Surrogate-model predictions

Q: What does ML-r2SCAN give for interstitially diffusing Hf in charge state +2 in AlN (wurtzite)?
A: The rate-limiting migration barrier is 1.99 eV.

Q: What does surrogate HSE06 give for the K_i defect and a single O atom replacing P side by side in zinc-blende InP?
A: The association energy for O_P(0) + K_i(+1) + e⁻ → O_P–K_i(0) is 0.57 eV.

Q: What does ML-estimated HSE06 give for diffusing P interstitials, q = +3 in HfO2 (monoclinic)?
A: The migration barrier is 2.63 eV.

Q: What does ML-estimated HSE06 give for the nearest-neighbour configuration of the Sn_In substitutional defect and one Co atom in an interstitial position in bixbyite In2O3?
A: The stabilization energy of the pair in Sn_In(+1) + Co_i(+2) → Sn_In–Co_i(+3) is -0.85 eV.